Provenance: each value below was estimated by a machine-learned model emulating the named method, and none was calculated or measured. Some random noise has been added.

The ML-HSE06 functional places the binding energy (energy cost of separating the pair) for neutral defects for a substitutional carbon impurity at the sulfur site adjacent to a substitutional ruthenium impurity at the molybdenum site in molybdenite (MoS2) (P63/mmc, no. 194) at 1.0 eV.
The ML-r²SCAN result for the relaxed work of separation of a film of Ta(110) on B-type pentoxide-structured Nb$_2$O$_5$(111) with 5.0 atoms of Si per square nanometre at the interface (remark: not checked against measurements) is 0.8 J m-2.
With ML-r²SCAN, the best-site segregation energy (interface minus semiconductor interior) for Ta at an interstitial site at the junction of Zr (hcp) and Si(111) (remark: an idealized interface) is about -2.6 eV.
Our ML-r2SCAN+rVV10 estimate of the relaxed film-substrate work of separation for an interface holding B at a dose of 2.8e14 cm^-2 between Sb(0001) and S-terminated 211 MAX-structured Ti$_2$SC(0001) (remark: this method has passed no lab check, and failed one on pairs that react) is 0.44 J m-2.
